Estimates, from a fitted model

CaBrCl's ML-estimated elastic stiffness c_33 is 29.5 GPa.